TiSi(001) contact to AgScSe2(10-10) by ML-r2SCAN+rVV10 with HSE06 band edges (remark: this method failed a lab check) -> electron injection barrier 0.57 eV
barium neodymium yttrium oxide (BaNd2Y2O7) (space group P21/c), (001) slab by ML-r²SCAN (remark: 4f levels left out) -> ionization potential 4.68 eV
interface between In(101) and shcherbinaite-structured V2O5(001) by ML-r2SCAN+rVV10 with HSE06 band edges -> electron injection barrier 0.47 eV
Al0.25Ga0.75As0.6875P0.3125/AlGaAs (56.25% Al), strained to GaAs (001) by ML-HSE06 with spin–orbit coupling (remark: this method failed a lab check) -> conduction band offset E_c(second layer) − E_c(first layer) 0.03 eV
ordered Mg0.5Zn0.5Ni (space group R-3) by ML-r²SCAN -> plasma frequency ω_p 4.97 eV
amorphous As10In12Sb8Bi70 alloy by ML-r²SCAN (remark: a learned potential made the glass) -> static dielectric constant ε_0 35.5
lithium strontium bismuth selenide (LiSr2BiSe) (space group P21/m) by ML-HSE06 -> estimated energy band gap 1.29 eV
intermetallic HfCu2 (space group P6/mmm), (11-22) slab by ML-r²SCAN -> workfunction 4.01 eV
Cs4CdIn2GeTe2S6 (space group P2) by ML-r2SCAN+rVV10 -> enthalpy of formation -1.02 eV per atom
C10H8N6 (space group P21) by ML-r2SCAN+rVV10 and HSE06 -> static dielectric constant κ 3.74
YNb3(PO4)6 (space group R3) by ML-r2SCAN+U -> enthalpy of formation -2.78 eV per atom
crystalline CuTaSi2 gate electrode on a-HfSiO4, with 2 O/nm² at the interface by ML-r²SCAN (remark: a learned potential made the glass) -> ideal work of separation with unrelaxed surfaces 1.47 J/m2